According to ML-r2SCAN, SrPdAl4 (Cmcm) has a resistivity ρ at 300 K of 20 μΩ-cm.
At the ML-PBEsol+SOC level, Fe3IrLi2 (P63/mmc) shows a resistivity ρ at 300 K of 47 μΩ-cm.
At the ML-r2SCAN level, CuTc2Te6Mo9 (P4/mmm) shows a resistivity ρ at 300 K of 109 μΩ-cm.
At the ML-PBEsol level, GaLa3O (Pnma) shows a resistivity ρ at 300 K of 121 μΩ-cm.
At the ML-r2SCAN level, Co3CdN (Pm-3m) shows a resistivity ρ at 300 K of 31 μΩ-cm.
At the ML-r2SCAN level, Ca2Au (Pnma) shows a resistivity ρ at 300 K of 29 μΩ-cm.
According to ML-PBEsol, MgVCa2 (P4/mmm) has a resistivity ρ at 300 K of 37 μΩ-cm.
According to ML-r2SCAN, CuIrLa (Imma) has a resistivity ρ at 300 K of 41 μΩ-cm.
At the ML-r2SCAN level, Th3Rb2Te6 (C2/m) shows a resistivity ρ at 300 K of 209 μΩ-cm.
At the ML-PBEsol level, Sn2Rh3Sb (P-62m) shows a resistivity ρ at 300 K of 13 μΩ-cm.
According to ML-PBEsol, Ga3Zn4Nb (Pmmm) has a resistivity ρ at 300 K of 14 μΩ-cm.
According to ML-PBEsol, InV2Ti2 (I4/mmm) has a resistivity ρ at 300 K of 76 μΩ-cm.
At the ML-PBEsol level, BeTi3Se5 (R-3m) shows a resistivity ρ at 300 K of 125 μΩ-cm.
At the ML-r2SCAN level, SnCuLa (P-62m) shows a resistivity ρ at 300 K of 56 μΩ-cm.
According to ML-r2SCAN, CdMg (Pm-3m) has a resistivity ρ at 300 K of 5 μΩ-cm.
According to ML-r2SCAN, InZn2Mg2 (P4/mbm) has a resistivity ρ at 300 K of 10 μΩ-cm.
At the ML-PBEsol level, AlVCo2 (Fm-3m) shows a resistivity ρ at 300 K of 37 μΩ-cm.
At the ML-r2SCAN level, Fe4ScBa2P9 (Cm) shows a resistivity ρ at 300 K of 101 μΩ-cm.
At the ML-PBEsol+SOC level, Ca2La3FeP2Pt8 (Pm-3m) shows a resistivity ρ at 300 K of 48 μΩ-cm.
According to ML-r2SCAN, Fe20Y2Ca3C15 (Cm) has a resistivity ρ at 300 K of 124 μΩ-cm.
According to ML-r2SCAN, InCo2La (P63/mmc) has a resistivity ρ at 300 K of 59 μΩ-cm.
At the ML-PBEsol+SOC level, Sn3PdBa2 (Fmmm) shows a resistivity ρ at 300 K of 73 μΩ-cm.
At the ML-r2SCAN level, La2RhIr (P2/c) shows a resistivity ρ at 300 K of 36 μΩ-cm.
According to ML-PBEsol, Al8Rh4Tm (I4/mmm) has a resistivity ρ at 300 K of 21 μΩ-cm.
At the ML-r2SCAN level, Y3BeN4 (P63/mmc) shows a resistivity ρ at 300 K of 76 μΩ-cm.
According to ML-r2SCAN, Ag24Mg8Tb3Se9 (P-3) has a resistivity ρ at 300 K of 32 μΩ-cm.
At the ML-r2SCAN level, WGeP2 (P63/mmc) shows a resistivity ρ at 300 K of 31 μΩ-cm.
According to ML-r2SCAN, Hf2V2CuNiSn2 (P-3m1) has a resistivity ρ at 300 K of 108 μΩ-cm.
According to ML-r2SCAN, CrGeON (P4/nmm) has a resistivity ρ at 300 K of 25 μΩ-cm.
According to ML-r2SCAN, ZnBeAuCu2 (I4mm) has a resistivity ρ at 300 K of 6 μΩ-cm.
According to ML-PBEsol, La2PdSi3 (P6/mmm) has a resistivity ρ at 300 K of 45 μΩ-cm.
At the ML-PBEsol level, AlTa2Sc4B2C (P-42m) shows a resistivity ρ at 300 K of 60 μΩ-cm.